Surrogate-model predictions for materials that may not exist (not first-principles results):

Q: What does an ML model of a dielectric-dependent hybrid+SOC give for a β-Al0.5Ga1.5O3/β-Al0.25In0.25Ga1.5O3 heterostructure grown on β-AlGaO3(−201) (remark: this method failed a lab check)?
A: The electron barrier from the first layer into the second is -0.3 eV.

Task: estimate the ML model of a dielectric-dependent hybrid+SOC result for a LaScO3/LaGa0.5Sc0.5O3 heterostructure grown on KTaO3(001) (remark: this method failed a lab check).
Answer: electron barrier from the first layer into the second 0.3 eV

Q: What does an ML model of a dielectric-dependent hybrid+SOC give for a β-Al1.25Ga0.75O3/β-Al0.5In0.25Ga1.25O3 heterostructure grown on β-Al0.5In0.25Ga1.25O3(010) (remark: this method failed a lab check)?
A: The electron barrier from the first layer into the second is -1.0 eV.

Task: estimate the ML model of a dielectric-dependent hybrid+SOC result for a Ca0.5Pb0.5Zr0.25Hf0.75O3/CaSnO3 heterostructure grown on SrZrO3(001) (remark: this method failed a lab check).
Answer: electron barrier from the first layer into the second -1.7 eV

Task: estimate the ML model of a dielectric-dependent hybrid+SOC result for SrHf0.5Ge0.5O3/Y0.5Bi0.5Al0.25Sc0.75O3 on KNbO3(001) (remark: this method failed a lab check).
Answer: electron barrier from the first layer into the second -1.3 eV

Q: What does an ML model of a dielectric-dependent hybrid+SOC give for a β-Al0.75Ga1.25O3/β-AlGaO3 heterostructure grown on β-AlIn0.25Ga0.75O3(001) (remark: this method failed a lab check)?
A: The electron barrier from the first layer into the second is 0.3 eV.

Task: estimate the ML model of a dielectric-dependent hybrid+SOC result for a NaTaO3/Ba0.5Pb0.5TiO3 heterostructure grown on La0.5Bi0.5Al0.25Sc0.75O3(001) (remark: this method failed a lab check).
Answer: electron barrier from the first layer into the second -0.6 eV

Q: What does an ML model of a dielectric-dependent hybrid+SOC give for a β-Al0.5Ga1.5O3/β-LuGaO3 heterostructure grown on β-Al0.5Ga1.5O3(−201) (remark: this method failed a lab check)?
A: The electron barrier from the first layer into the second is 0.6 eV.

Q: What does an ML model of a dielectric-dependent hybrid+SOC give for BaHf0.75Ge0.25O3/AgTaO3 on K0.5Ag0.5TaO3(001) (remark: this method failed a lab check)?
A: The electron barrier from the first layer into the second is -1.9 eV.

Task: estimate the ML model of a dielectric-dependent hybrid+SOC result for SrSnO3/KTaO3 on KNbO3(001) (remark: this method failed a lab check).
Answer: electron barrier from the first layer into the second -0.3 eV

Q: What does an ML model of a dielectric-dependent hybrid+SOC give for a β-AlGaO3/β-In0.25Ga1.75O3 heterostructure grown on β-Al0.5Ga1.5O3(001) (remark: this method failed a lab check)?
A: The electron barrier from the first layer into the second is -1.1 eV.

Task: estimate the ML model of a dielectric-dependent hybrid+SOC result for a β-Al0.75In0.25GaO3/β-Al1.25Ga0.75O3 heterostructure grown on β-Al0.75Ga1.25O3(−201) (remark: this method failed a lab check).
Answer: electron barrier from the first layer into the second 0.6 eV

Task: estimate the ML model of a dielectric-dependent hybrid+SOC result for a SrZrO3/YInO3 heterostructure grown on NdGaO3(001) (remark: this method failed a lab check).
Answer: electron barrier from the first layer into the second -0.2 eV

Q: What does an ML model of a dielectric-dependent hybrid+SOC give for a SrZr0.75Sn0.25O3/La0.5Bi0.5Al0.25In0.75O3 heterostructure grown on Ba0.5Pb0.5TiO3(001) (remark: this method failed a lab check)?
A: The electron barrier from the first layer into the second is -1.1 eV.

Task: estimate the ML model of a dielectric-dependent hybrid+SOC result for a Ba0.5Ca0.5Hf0.25Ti0.75O3/KTaO3 heterostructure grown on SrTiO3(001) (remark: this method failed a lab check).
Answer: electron barrier from the first layer into the second -0.1 eV

Task: estimate the ML model of a dielectric-dependent hybrid+SOC result for a BaTiO3/BaHf0.5Sn0.5O3 heterostructure grown on PbSnO3(001) (remark: this method failed a lab check).
Answer: electron barrier from the first layer into the second 2.9 eV